Within ML-r2SCAN+rVV10, ML Bi2Se3/1T-TaS2 is found to have a Wad (unrelaxed) of 0.27 J m-2.
Within ML-r2SCAN+rVV10, ML HfSe2/VTe2 is found to have a Wad (unrelaxed) of 0.27 J m-2.
ML BiOCl/Al(111) was studied in ML-r2SCAN+rVV10, where its Wad (unrelaxed) equals 0.26 J m-2.
ML HfSe2/NiAl(110) was studied in ML-r2SCAN+rVV10, where its Wad (unrelaxed) equals 0.50 J m-2.
monolayer BiOBr on VTe2 was studied in ML-r2SCAN+rVV10, where its Wad (unrelaxed) equals 0.23 J m-2.
monolayer h-BN on Nb(110) was studied in ML-r2SCAN+rVV10, where its Wad (unrelaxed) equals 1.01 J m-2.
Within ML-r2SCAN+rVV10, ML PbI2/NiAl(110) is found to have a Wad (unrelaxed) of 0.23 J m-2.
ML GaS/TiN(100) was studied in ML-r2SCAN+rVV10, where its Wad (unrelaxed) equals 0.70 J m-2.
Within ML-r2SCAN+rVV10, ML PbI2/W(110) is found to have a Wad (unrelaxed) of 2.02 J m-2.
Within ML-r2SCAN+rVV10, ML PbI2/Os(0001) is found to have a Wad (unrelaxed) of 0.61 J m-2.
Within ML-r2SCAN+rVV10, ML PbI2/Ag(110) is found to have a Wad (unrelaxed) of 0.43 J m-2.
monolayer PdSe2 on NbC(100) was studied in ML-r2SCAN+rVV10, where its Wad (unrelaxed) equals 1.24 J m-2.
Within ML-r2SCAN+rVV10, monolayer GaTe on TaSe2 is found to have a Wad (unrelaxed) of 0.26 J m-2.
ML ZrNCl/Ag(110) was studied in ML-r2SCAN+rVV10, where its Wad (unrelaxed) equals 0.47 J m-2.
Within ML-r2SCAN+rVV10, ML PbI2/NiSi2(111) is found to have a Wad (unrelaxed) of 0.24 J m-2.
ML GaSe/Rh(100) was studied in ML-r2SCAN+rVV10, where its Wad (unrelaxed) equals 1.29 J m-2.
monolayer SnS on VN(100) was studied in ML-r2SCAN+rVV10, where its Wad (unrelaxed) equals 0.66 J m-2.
monolayer GaTe on PdBi2 was studied in ML-r2SCAN+rVV10, where its Wad (unrelaxed) equals 0.27 J m-2.
Within ML-r2SCAN+rVV10, ML Bi2Se3/Cd(10-10) is found to have a Wad (unrelaxed) of 0.45 J m-2.
Within ML-r2SCAN+rVV10, ML WSSe (S side down)/Mo(111) is found to have a Wad (unrelaxed) of 1.84 J m-2.
Within ML-r2SCAN+rVV10, ML PbI2/Mo(111) is found to have a Wad (unrelaxed) of 0.74 J m-2.
ML InSe/Zn(0001) was studied in ML-r2SCAN+rVV10, where its Wad (unrelaxed) equals 0.35 J m-2.
Within ML-r2SCAN+rVV10, ML SnSe2/Pd(110) is found to have a Wad (unrelaxed) of 2.33 J m-2.